Values estimated by a neural network for materials that may not exist.

[ML-r²SCAN] crystalline TaTi/amorphous HfO₂, with 7 O/nm² at the interface (remark: a learned potential made the glass; this method failed a lab check): effective work function = 3.76 eV